Surrogate-model predictions

Pnma Pt2Ge3(100) on P63/mmc Re(10-10) | ML-r²SCAN+rVV10 | work of separation per unit area: 3.54 J m-2